Machine-learning estimates, not calculations

Calculations on Fm-3m ZrB12(111) on R-3m MgB9N(0001) with ML-predicted r2SCAN+rVV10 (remark: this method failed a lab check: work of separation) yield an ideal work of separation of 5.6 J/m2. With ML-predicted r2SCAN+rVV10, we obtain for CaCd<sub>2</sub>P<sub>2</sub>(10-11) (P-3m1) on C(111) (Fd-3m) an ideal work of separation of 2.1 J/m2. With ML-predicted r2SCAN+rVV10, we obtain for R-3m MoB2(10-14) on P63/mmc Ti2AlC(0001) an ideal work of separation of 4.9 J/m2. Calculations on Pm-3m Sc3InN(110) on Pnma GdGaO3(100) with ML-predicted r2SCAN+rVV10 (remark: this method failed a lab check: work of separation) yield an ideal work of separation of 2 J/m2. With ML-predicted r2SCAN+rVV10, we obtain for LaZn<sub>5</sub>(10-10) (P6/mmm) on ZnSe(100) (F-43m) (remark: this method failed a lab check: work of separation) an ideal work of separation of 1.6 J/m2. With ML-predicted r2SCAN+rVV10, we obtain for Na<sub>2</sub>Te(110) (Fm-3m) on Ba<sub>2</sub>PbO<sub>4</sub>(001) (I4/mmm) an ideal work of separation of 0.5 J/m2. Calculations on Co(111) (Fm-3m) on NiSi<sub>2</sub>(111) (Fm-3m) with ML-predicted r2SCAN+rVV10 yield an ideal work of separation of 3.5 J/m2. With ML-predicted r2SCAN+rVV10, we obtain for SnO<sub>2</sub>(100) (P4<sub>2</sub>/mnm) on Sr<sub>4</sub>As<sub>2</sub>O(001) (I4/mmm) an ideal work of separation of 1.3 J/m2. Calculations on TbTe(100) (Fm-3m) on Re(10-11) (P6<sub>3</sub>/mmc) with ML-predicted r2SCAN+rVV10 yield an ideal work of separation of 2.4 J/m2. With ML-predicted r2SCAN+rVV10, we obtain for InAs(100) (F-43m) on TbNiSb(110) (F-43m) an ideal work of separation of 1.5 J/m2. With ML-predicted r2SCAN+rVV10, we obtain for Pt<sub>2</sub>B(0001) (P6<sub>3</sub>/mmc) on Cu<sub>3</sub>Al(100) (Pmmn) an ideal work of separation of 4.1 J/m2. Calculations on a Ba(110)/orthorhombic perovskite-type LaScO<sub>3</sub>(010) stack with ML-predicted r2SCAN+rVV10 (remark: this method failed a lab check: a work of adhesion's change between two substrates) yield an ideal work of separation of 1.3 J/m2. Calculations on SrMg(100) (Pm-3m) on Mo<sub>5</sub>Si<sub>3</sub>(101) (I4/mcm) with ML-predicted r2SCAN+rVV10 yield an ideal work of separation of 2.4 J/m2. Calculations on Ni(110) (Fm-3m) on ErSb(100) (Fm-3m) with ML-predicted r2SCAN+rVV10 yield an ideal work of separation of 2.6 J/m2. Calculations on Pm-3m YMg(100) on P63mc ZnO(10-10) with ML-predicted r2SCAN+rVV10 (remark: this method failed a lab check: work of separation) yield an ideal work of separation of 2.5 J/m2. Calculations on Ti<sub>2</sub>O<sub>3</sub>(01-12) (R-3c) on Ta<sub>2</sub>Se(001) (P4/nmm) with ML-predicted r2SCAN+rVV10 yield an ideal work of separation of 0.6 J/m2.